Formula & Space group & Functional & Result \\
\hline
FeInB$_{2}$O$_{6}$ & No. 148 & ML-r2SCAN+U and HSE06 & electronic permittivity 3.8 \\
ZnCu$_{2}$I$_{4}$ & No. 121 & ML-r2SCAN and r2SCAN+rVV10 & electronic permittivity 5.1 \\
VZnLa$_{2}$O$_{6}$ & No. 14 & ML-HSE06, on the structure from r2SCAN+U & electronic permittivity 4.8 \\
CaPdS2 & Cmcm & ML-r2SCAN meta-GGA & electronic permittivity by r2SCAN 8 \\
LiFeTe2 & R-3m & ML-r2SCAN meta-GGA & electronic permittivity by r2SCAN 16 \\
NaCuSO$_{4}$F & No. 15 & ML-r2SCAN and HSE06 & electronic permittivity 2.5 \\
Y$_{2}$CaTe$_{4}$ & No. 122 & ML-r2SCAN and r2SCAN+rVV10 & electronic permittivity 10 \\
Rb2K2HgAs2 & R-3m & ML-r2SCAN meta-GGA & electronic permittivity by r2SCAN 4.7 \\